Within ML-r2SCAN, Co2Si on InGaP2(110) is found to have a specific interfacial energy of 1.35 J/m2.